README: all listed values are machine-learned estimates of what the stated method would give and should not be cited as calculations or measurements. Some random noise has been added.

As for a single C interstitial attached to the GaV complex in Ge (remark: all defects neutral), the interstitial trapping energy with ML-predicted HSE06 comes out at 5.1 eV.
With ML-predicted HSE06, the binding energy (cost of moving the two defects far apart, all species neutral) for the 1NN complex of an interstitial H atom with the F_i defect in SiGe, ordered as zinc blende (the real alloy is random) is 1.4 eV.
Our ML-predicted HSE06 estimate of the sequential binding energy (energy with which the preformed neutral cluster holds one further neutral interstitial) for a single Mo interstitial attached to a monovacancy with four Be substituted in its first shell in silicon is 2.58 eV.
Checked the ML-predicted HSE06 neutral-pair binding energy (positive when the pair is more stable than its separate neutral parts) for the 1NN complex of Ba at a site normally held by Ge with substitutional Li in Ge and got 2.3 eV.
Evaluating the neutral complex binding energy for a single Al atom replacing Si and one Ni atom in place of a host Ge atom on neighbouring sites in SiGe (F-43m) with ML-predicted HSE06 gives about 0.32 eV.
The entry for the H_i defect added to the vacancy-centred NV cluster in silicon (remark: all defects neutral) records the ML-predicted HSE06 stepwise interstitial binding energy as about 2.7 eV.
ML-predicted HSE06 predicts the association energy (energy released on pairing, with all species neutral) for substitutional La on the Si site in the first coordination shell of one F atom in an interstitial position in silicon to be 1.9 eV.
The incremental binding energy (separate cluster and interstitial minus the combined complex, all neutral) obtained with ML-predicted HSE06 for the complex formed when the Pt interstitial joins the S4V complex in germanium is 1.8 eV.
In ML-predicted HSE06, the pair dissociation energy (energy needed to split the neutral pair into isolated neutral defects) associated with the Re_Si substitutional defect adjacent to a single Na interstitial in silicon is about 1.5 eV.
The ML-predicted HSE06 value of the neutral-pair binding energy (positive when the pair is more stable than its separate neutral parts) for the Y_Si substitutional defect and an interstitial Co atom in adjacent positions in the Si lattice is 1.91 eV.
The ML-predicted HSE06 functional places the neutral-interstitial binding energy for the complex formed when Na at an interstitial site joins the vacancy-dopant cluster Be2V in Ge at about 2.51 eV.
For reference, the ML-predicted HSE06 interstitial detachment energy (cost of moving the added interstitial far from the cluster, all species neutral) for the defect in Si made by adding the Nb_i defect to the vacancy-dopant cluster As2V is 2.4 eV.
If you need the incremental binding energy (separate cluster and interstitial minus the combined complex, all neutral) for the W_i defect held at the Ge3V cluster in Si, ML-predicted HSE06 gives 3.16 eV.
This section concerns interstitial Cu bound to a vacant site bordered by three B in substitutional positions in Ge (Fd-3m), whose sequential binding energy (energy with which the preformed neutral cluster holds one further neutral interstitial) in ML-predicted HSE06 is 2.66 eV.
According to ML-predicted HSE06, the neutral-state binding energy for substitutional Se directly beside interstitial Hf in silicon equals 1.3 eV.
The value we adopt for the ML-predicted HSE06 defect-pair binding energy (all species neutral, positive for attraction) of a defect pair in SiGe with the Ta-on-Ge substitution next to the Na-on-Ge substitution is 1.6 eV.
The value we adopt for the ML-predicted HSE06 defect binding energy (pair and separate parts all uncharged, positive means bound) of one Na atom in place of a host Ge atom directly beside substitutional Sn in germanium is 0.8 eV.
The ML-predicted HSE06 functional places the association energy (energy released on pairing, with all species neutral) for interstitial Pt paired with one Ni atom in an interstitial position at nearest-neighbour distance in SiGe, ordered as zinc blende (the real alloy is random) at 0.68 eV.
